Estimated by a model fitted to DFT

{"compound": "MgO", "system": "N atom occupying an O lattice site paired with a Ni interstitial (N_O–Niᵢ)", "method": "estimated HSE06", "binding energy (positive if they attract) (Fermi level at mid-gap) [eV]": 1.15}
{"compound": "InP", "system": "S atom occupying a P lattice site paired with a Cr interstitial (S_P–Crᵢ)", "method": "surrogate HSE06", "binding energy (positive if they attract) (between neutral defects) [eV]": 0.13}